Estimated by a model fitted to DFT

Crystal & Method & Remark & Work of separation [J/m²] \\
\hline
half-Heusler TaRuSb(110) with a cubic Mo$_3$Ga(110) overlayer & ML-predicted r2SCAN+rVV10 & this method failed a lab check: work of separation & 3.8 \\
hexagonal Nb$_5$N$_6$(10-10) with an α-Th(100) overlayer & ML-predicted r2SCAN+rVV10 & - & 4 \\
4H-CdBr$_2$(0001) with a cubic AlAs(110) overlayer & ML-predicted r2SCAN+rVV10 & - & 0.17 \\
tetragonal Zr$_2$Ni(211) with a tetragonal CoPt(001) overlayer & ML-predicted r2SCAN+rVV10 & - & 5.19 \\
tetragonal CoPt(101) with a cubic Ir(100) overlayer & ML-predicted r2SCAN+rVV10 & - & 4.83 \\
cubic PbTe(111) with a rutile-type IrO$_2$(100) overlayer & ML-predicted r2SCAN+rVV10 & this method failed a lab check: work of separation & 1.22 \\
cubic CoCr$_2$O$_4$(111) with a face-centered cubic Ag(110) overlayer & ML-predicted r2SCAN+rVV10 & this method failed a lab check: work of separation & 1.25 \\
Fm-3m ThGe(100) on P63/mmc Nb4AlC3(0001) & ML-predicted r2SCAN+rVV10 & - & 3.06 \\
Fd-3m Ge(110) on Fm-3m CaO(100) & ML-predicted r2SCAN+rVV10 & - & 0.6 \\
CsCl-type HoRh(110) with a monoclinic TaTe$_2$(20-1) overlayer & ML-predicted r2SCAN+rVV10 & - & 1.54 \\
face-centered cubic Au(100) with a tetragonal Ti$_5$Te$_4$(110) overlayer & ML-predicted r2SCAN+rVV10 & - & 1.48 \\
rhombohedral SnSb$_2$Te$_4$(0001) with a CuAu-type NbIr(101) overlayer & ML-predicted r2SCAN+rVV10 & this method failed a lab check: work of separation & 1.59 \\
cubic Laves phase YNi$_2$(110) with an orthorhombic Ni$_2$Si(100) overlayer & ML-predicted r2SCAN+rVV10 & - & 4.24 \\
cubic ZrB$_{12}$(110) with a cubic LaRh$_2$(110) overlayer & ML-predicted r2SCAN+rVV10 & - & 4.11 \\
cementite-type Cr$_3$C(010) with a CsCl-type YAg(111) overlayer & ML-predicted r2SCAN+rVV10 & - & 3.61 \\
Al(111)/Al-terminated Ti$_2$AlN(0001) interface & ML-predicted r2SCAN+rVV10 & this method has passed no lab check, and failed one on pairs that react & 2.13 \\
Pm-3m VTc(100) on Pm-3m FeRh(111) & ML-predicted r2SCAN+rVV10 & - & 5.29 \\
trigonal Co$_2$AlSi$_2$(01-11) with a hexagonal YSi$_2$(10-11) overlayer & ML-predicted r2SCAN+rVV10 & - & 2.12 \\
cubic ZrIr$_3$(111) with a tetragonal Sn(100) overlayer & ML-predicted r2SCAN+rVV10 & - & 2.93 \\
tetragonal ZrH$_2$(101) with a trigonal SiTe$_2$(01-11) overlayer & ML-predicted r2SCAN+rVV10 & - & 1.47 \\
InSe(0001) [P-6m2] with an α-Ta(110) overlayer & ML-predicted r2SCAN+rVV10 & this method failed a lab check: work of separation & 2.21 \\